Surrogate-model predictions

## fcc Rh(100)/tetragonal NbAs(103) interface
ML-r²SCAN+rVV10 results
work of separation: 3.77 J/m²

## P63/mmc Hf3Al3C5(0001) on P-3m1 ZrS2(0001)
ML-r²SCAN+rVV10 results
remark: this method failed a lab check: work of separation
work of separation: 1.85 J/m²

## cubic ZrIr$_{3}$(111)/α-SeO$_{2}$(100) interface
ML-r²SCAN+rVV10 results
remark: this method failed a lab check: work of separation
work of separation: 1.79 J/m²

## 413 MAX phase AlTi$_{4}$N$_{3}$(0001)/tetragonal Ga$_{2}$AsP(112) [zincblende (110)] interface
ML-r²SCAN+rVV10 results
remark: this method failed a lab check: work of separation
work of separation: 3.15 J/m²